ML-HSE predicts that Ba$_2$Pd$_4$InAs$_3$ (P$\bar{4}$m2, no. 115) has an estimated band gap of 0.00 eV.
ML-HSE gives FrGeON (Pca2$_1$, no. 29) an estimated band gap of 3.63 eV.